# Estimates from a network trained on simulations for possibly hypothetical materials

[ML-r2SCAN meta-GGA] Ag2AuSn2 [P-1]: plasma frequency = 5.92 eV
[ML-r2SCAN meta-GGA] Pd2Cu5Ge [Pbam]: plasma energy in r2SCAN = 5.18 eV